Machine-learning estimates for possibly hypothetical materials (not simulated directly):

Formula  Symmetry  Case  Functional  Remark  Result
SrY<sub>3</sub>Mg<sub>4</sub> (0001)  R-3m, No. 166  -  ML-r2SCAN+rVV10  -  surface energy per unit area 0.95 J/m²
NaBi<sub>3</sub>O<sub>4</sub>Br<sub>2</sub>  Amm2, No. 38  -  ML-hybrid DFT (HSE06)  -  predicted band-gap energy 3.25 eV
Ti<sub>2</sub>InN(10-10) with a Tc(0001) overlayer  -  -  ML-r2SCAN+rVV10  this method failed a lab check  work of separation 2.84 J/m²
TaB<sub>2</sub>(10-11)/Cu<sub>2</sub>GeS<sub>3</sub>(010)  -  -  ML-r2SCAN+rVV10 with HSE06 band edges  this method failed a lab check  electron barrier height 0.38 eV
InTaO<sub>4</sub>(110) with a ZrSe<sub>3</sub>(001) overlayer  -  -  ML-r2SCAN+rVV10  this method failed a lab check  work of separation 0.38 J/m²
amorphous Si65Au35 oxide  -  -  ML-DFT (r2SCAN)  a learned potential made the glass  formation energy E<sub>f</sub> -2.39 eV/atom
In<sub>3</sub>Co<sub>2</sub>Ag<sub>3</sub>O<sub>8</sub>  P6<sub>3</sub>/mmc, No. 194  at 300 kelvin  ML-r2SCAN+U  -  isotopically pure lattice thermal conductivity 13.0 W/(m K)
Ru(0001) on a NaTaO<sub>3</sub>(010) substrate  -  -  ML-r2SCAN+rVV10  this method failed a lab check  work of separation 0.74 J/m²
ordered Sc<sub>5</sub>As<sub>1.5</sub>P<sub>1.5</sub>  P-62m, No. 189  -  ML-DFT (r2SCAN)  -  plasma frequency ω<sub>p</sub> 2.30 eV
CsTlSiS<sub>3</sub>  C2/m, No. 12  -  ML-G0W0 with spin-orbit coupling  -  predicted band-gap energy 4.07 eV
TiSiTaO<sub>x</sub> glass (Ti:Si:Ta = 48:45:7)  -  -  ML-DFT (r2SCAN)  a learned potential made the glass  static relative permittivity 10.4
hexagonal CdSe(11-20) with a GaSb(110) overlayer  -  -  ML-r2SCAN+rVV10  this method failed a lab check  work of separation 0.77 J/m²